AlSi₂C₂N [P3m1, no. 156] by ML-r2SCAN+rVV10 => hole effective mass m_p* 0.98 m_e
In₂Sr₂₁Te₇S₁₉ [P4/n, no. 85] by ML-r2SCAN+rVV10 => hole effective mass m_p* 2.21 m_e
BaSiSe3 [P21/c] by ML-r2SCAN+rVV10 => hole effective mass m_p* 1.56 m_e
AgSb₂H₄F₁₆ [P1̄, no. 2] by ML-r2SCAN+rVV10 => hole effective mass m_p* 22.5 m_e
Cu₂KH₃Sb₂O₈F₂ [C2/m, no. 12] by ML-r²SCAN => hole effective mass m_p* 8.9 m_e
NpRb₅Se₅ [C2/m, no. 12] by ML-r2SCAN+rVV10 => hole effective mass m_p* 6.5 m_e
AsP3Pb4Br4O8 [Cmcm] by ML-r²SCAN => hole effective mass m_p* 1.74 m_e
AlI₃O₉ [P6₃, no. 173] by ML-r²SCAN => hole effective mass m_p* 8.8 m_e
Ti14SiO30 [P-42m] by ML-r²SCAN => hole effective mass m_p* 3.4 m_e
TiH₂₅C₁₆N₁₀O₃ [Pc, no. 7] by ML-r2SCAN+rVV10 => hole effective mass m_p* 15.4 m_e
Cu3PaSe4 [P-43m] by ML-r²SCAN => hole effective mass m_p* 1.03 m_e
Cs3KCd2Cl8 [P-3m1] by ML-r2SCAN+rVV10 => hole effective mass m_p* 5.4 m_e
PuRb₂O₃ [C2/m, no. 12] by ML-r²SCAN => hole effective mass m_p* 9.5 m_e
ordered CaSe₀.₅S₀.₅ [R3̄m, no. 166] by ML-r2SCAN+rVV10 => hole effective mass m_p* 0.79 m_e
Bi₂In₅Cl₅F₈ [P1̄, no. 2] by ML-r2SCAN+rVV10 => hole effective mass m_p* 2.64 m_e
WMo₂Cu₆O₁₂ [P1, no. 1] by ML-r2SCAN+U => hole effective mass m_p* 7.8 m_e
C₂H₇Cl₅O₄ [P2₁/c, no. 14] by ML-r2SCAN+rVV10 => hole effective mass m_p* 11.0 m_e
ZrMnP₂O₈ [C2/m, no. 12] by ML-r2SCAN+U => hole effective mass m_p* 11.3 m_e
YCuF₅ [C2/c, no. 15] by ML-r²SCAN => hole effective mass m_p* 16.4 m_e
Tl3ScSe3 [P21/m] by ML-r2SCAN+rVV10 => hole effective mass m_p* 0.36 m_e
Ni₂HfLi₄GeO₈ [R3m, no. 160] by ML-r2SCAN+U => hole effective mass m_p* 2.71 m_e
Y12Np2Fe3P4O38 [P312] by ML-r²SCAN => hole effective mass m_p* 22.5 m_e
ZrPr₂S₅ [Pnma, no. 62] by ML-r²SCAN => hole effective mass m_p* 0.69 m_e
BaCo2Hf2O7 [Imm2] by ML-r2SCAN+U => hole effective mass m_p* 6.8 m_e
GdRb₃Sb₂O₆ [P3̄m1, no. 164] by ML-r²SCAN => hole effective mass m_p* 1.27 m_e
Y₃GdSe₄Br₄ [I4̄2d, no. 122] by ML-r2SCAN+rVV10 => hole effective mass m_p* 0.95 m_e
KClO₄·H₂O [C2/c, no. 15] by ML-r²SCAN => hole effective mass m_p* 16.5 m_e
Bi2MgTiO6 [Pc] by ML-r2SCAN+rVV10 => hole effective mass m_p* 2.43 m_e
C₈H₁₂N₂O₅ [P1̄, no. 2] by ML-r2SCAN+rVV10 => hole effective mass m_p* 9.6 m_e
VNaCs₂Cl₆ [C2/m, no. 12] by ML-r2SCAN+U+rVV10 => hole effective mass m_p* 13.3 m_e
Bi₂FeIn₃Ca₄Ba₂O₁₅ [P1̄, no. 2] by ML-r2SCAN+U => hole effective mass m_p* 1.91 m_e
EuKI₃ [Cmcm, no. 63] by ML-r2SCAN+rVV10 => hole effective mass m_p* 37 m_e